Surrogate-model predictions

| Formula | Method | Remark | Result |
|---|---|---|---|
| Ni(001)/scheelite-structured BaWO4(101) | estimated r2SCAN+rVV10 | this method failed a lab check: a work of adhesion's change between two substrates | ideal work of separation (W_sep) 0.85 J/m^2 |
| Be(0001)/spinel-structured MgGa2O4(001) | estimated r2SCAN+rVV10 | this method failed a lab check: a work of adhesion's change between two substrates | ideal work of separation (W_sep) 0.64 J/m^2 |
| Pm-3m FeNi3(100) on I-42d CuInSe2(101) | estimated r2SCAN+rVV10 | this method failed a lab check: work of separation | separation work 2.27 J/m^2 |
| Cu(001)/CuAl2-structured Mo2B(101) | estimated r2SCAN+rVV10 | this method has passed no lab check, and failed one on pairs that react | ideal work of separation (W_sep) 3.73 J/m^2 |
| PtSn(10-10) on top of ZrRh3(100) | estimated r2SCAN+rVV10 | - | separation work 3 J/m^2 |
| Rh(110) on top of Cu6Sn5(001) | estimated r2SCAN+rVV10 | - | separation work 3.8 J/m^2 |
| Nb5Te4(100) on top of Ni3Ge(110) | estimated r2SCAN+rVV10 | - | separation work 1.79 J/m^2 |
| Re(0001)/B-type pentoxide-structured Ta2O5(100) | estimated r2SCAN+rVV10 | this method failed a lab check: a work of adhesion's change between two substrates | ideal work of separation (W_sep) 1.3 J/m^2 |
| MgAu(110) on top of Nb2Se3(10-1) | estimated r2SCAN+rVV10 | - | separation work 0.89 J/m^2 |
| Ga(111) on top of KTbS2(10-14) | estimated r2SCAN+rVV10 | this method failed a lab check: work of separation | separation work 0.82 J/m^2 |
| BaNbO3(100) on top of TiAl(001) | estimated r2SCAN+rVV10 | - | separation work 4.06 J/m^2 |
| Nd2O2S(0001) on top of Li2S(111) | estimated r2SCAN+rVV10 | - | separation work 1.26 J/m^2 |
| NdZn(100) on top of GaAs(100) | estimated r2SCAN+rVV10 | this method failed a lab check: work of separation | separation work 2.5 J/m^2 |
| Ac(100) on top of Th3N4(0001) | estimated r2SCAN+rVV10 | this method failed a lab check: work of separation | separation work 1.62 J/m^2 |
| Pnma Ru2Si(010) on R-3m RbLaS2(10-14) | estimated r2SCAN+rVV10 | this method failed a lab check: work of separation | separation work 1.29 J/m^2 |
| hexagonal NbN(10-10) on top of PdGe(111) | estimated r2SCAN+rVV10 | - | separation work 1.45 J/m^2 |
| CuAl(001) on top of SrGa4(112) | estimated r2SCAN+rVV10 | - | separation work 2.11 J/m^2 |
| fcc Co(111) on top of BaAl2O4(0001) | estimated r2SCAN+rVV10 | this method failed a lab check: work of separation | separation work 1.2 J/m^2 |
| Sr3As4(110) on top of MgO(100) | estimated r2SCAN+rVV10 | - | separation work 0.45 J/m^2 |
| KO(110) on top of YOF(01-12) | estimated r2SCAN+rVV10 | - | separation work 0.65 J/m^2 |
| Al(001)/zircon-structured YPO4(100) | estimated r2SCAN+rVV10 | this method failed a lab check: a work of adhesion's change between two substrates | ideal work of separation (W_sep) 0.77 J/m^2 |
| CuNbO3(110) on top of YPtSb(100) | estimated r2SCAN+rVV10 | - | separation work 1.45 J/m^2 |
| NiGe(101) on top of InTaO4(110) | estimated r2SCAN+rVV10 | this method failed a lab check: work of separation | separation work 1.28 J/m^2 |
| P4/nmm ThOS(001) on P63/mmc MoSe2(0001) | estimated r2SCAN+rVV10 | - | separation work 0.28 J/m^2 |